Surrogate-model predictions for real and hypothetical materials.

ML-r2SCAN gives orthorhombic CoBa2N3 in Cmce, #64 (for T = 300 K) a phonon thermal conductivity of the isotopically pure crystal of 2.32 W/mK.
ML-r²SCAN+U and HSE06 predicts that orthorhombic FeLa3O6 in Cmc21, #36 has a high-frequency dielectric constant of 3.99.
ML-r2SCAN gives Mn in the Al matrix (T = 850 K) a free energy change per solute atom on segregation from the bulk to grain boundaries of -0.09 eV.
ML-r2SCAN gives trigonal Au3KO2 in P-3m1, #164 an average electron effective mass of 0.74 m_e.
ML-r²SCAN+rVV10 with HSE06 band edges predicts that Bi2SiO5(100) on cubic C(100) has an E_v(Bi2SiO5) - E_v(C) of -1.37 eV.
ML-r2SCAN predicts that melt-quenched amorphous Ga0.63Ge0.29Hf0.08O1.69 (remark: a learned potential made the glass) has a total dielectric constant (electronic + ionic) of 10.9.
ML-r2SCAN gives amorphous Ti61Li39 oxide (remark: a learned potential made the glass) a total dielectric constant (electronic + ionic) of 23.0.
ML-r²SCAN with HSE06 band edges gives interstitial Ba in BaBeO2 in I-42d (in the growth that favours it most) (remark: further charges may be stable) a formation energy with the Fermi level at midgap of 6.26 eV.
ML-HSE06 predicts that interstitial H in TlTaS3 in Pnma (remark: further charges may be stable) has a (+/0) charge transition level above the VBM of 1.11 eV.
ML-r²SCAN+U predicts that trigonal VGaInF6 in P312, #149 has an average electron effective mass of 0.73 m_e.
ML-r²SCAN+rVV10 with HSE06 band edges gives F-43m CuCl(110) on R-3c Al2O3(01-12) an E_v(CuCl) - E_v(Al2O3) of 3.09 eV.
ML-HSE06 predicts that monoclinic Mo10Tl3O30 in C2/m, #12 has an estimated band-gap energy of 0.00 eV.
ML-r2SCAN predicts that tetragonal GaPd2Zr2Sb in I-42d, #122 has a shear elastic modulus of 58 GPa.
ML-r²SCAN+rVV10 gives the NdGa2(0001)/SrTiO3(100) interface (remark: this method failed a lab check) a work of interfacial separation of 2.56 J m⁻².
an ML model of the study of adsorption in HSE06 (starting from r²SCAN's structures) gives monoclinic Al4Ru14MgSbN4(001) surface in P21/m, #11 an E_ads(H) from HSE06 of -0.61 eV.
ML-r²SCAN+rVV10 predicts that rhombohedral InCdSbSe(11-20) surface in R3m, #160 (from the bulk band edges) has an ionisation energy of 4.90 eV.